{"formula": "Y3GaO6", "sg": "R-3", "case": "interstitial Y, in the growth that favours it most", "xc": "ML-r2SCAN with HSE06 band edges", "remark": "further charges may be stable", "formation energy with Fermi level in mid gap [eV]": 4.02}
{"formula": "hexagonal SnCdCa", "sg": "P63mc, no. 186", "case": "Sn/Cd site exchange, charge: 0", "xc": "ML-r2SCAN meta-GGA", "energy to exchange two nearby atoms [eV]": 0.91}
{"formula": "rhombohedral Ag3ZnCa2Ba12", "sg": "R3m, no. 160", "xc": "ML-r2SCAN meta-GGA", "predicted band gap [eV]": 0.00}
{"formula": "orthorhombic C7H8Br2Pd", "sg": "Pnma, no. 62", "xc": "ML-r2SCAN+rVV10", "mean electron mass [electron masses]": 3.3}
{"formula": "KNaCa7Al12O24S", "sg": "R3m", "xc": "ML-r2SCAN meta-GGA", "predicted band gap [eV]": 1.97}
{"formula": "interface of β-Al0.5In0.25Ga1.25O3 with β-Ga1.25Al0.75O3, coherently strained to (−201)-oriented β-Al0.25Ga1.75O3", "xc": "an ML model of a dielectric-dependent hybrid + spin-orbit coupling", "remark": "this method failed a lab check", "hole barrier from the first layer into the second [eV]": 0.28}
{"formula": "a-Ga0.51Al0.45Si0.04Ox", "xc": "ML-r2SCAN with HSE06's shift", "remark": "a learned potential made the glass; this method failed a lab check", "predicted Tauc gap [eV]": 4.06}
{"formula": "amorphous Sn50Zn31In19 oxide", "xc": "ML-r2SCAN+rVV10", "remark": "a learned potential made the glass", "formation energy [eV/atom]": -1.71}
{"formula": "Mo on top of N-terminated diamond(111)", "xc": "ML-r2SCAN meta-GGA", "interface energy [J/m²]": 3.44}
{"formula": "ω-Ti", "case": "isolated Mn solute atom", "xc": "ML-r2SCAN meta-GGA", "heat of solution from its element [eV]": 0.16}
{"formula": "amorphous S59Ta31La10 oxide", "xc": "ML-HSE06 hybrid DFT", "remark": "a learned potential made the glass", "predicted gap with tail states [eV]": 4.81}
{"formula": "cubic YZn(110) on tetragonal PbTiO3(210)", "xc": "ML-r2SCAN+rVV10 with HSE06 band edges", "remark": "this method failed a lab check", "electron barrier [eV]": 0.28}